Task: estimate the ML-r2SCAN result for the crystalline Ta₃HfC₄–amorphous ZrO₂ interface, with 7 O/nm² at the interface (remark: a learned potential made the glass; this method failed a lab check).
Answer: effective work function 3.7 eV

Q: What does ML-r2SCAN give for Li3Al(BO3)2 in P-1?
A: The E_f is -2.7 eV atom⁻¹.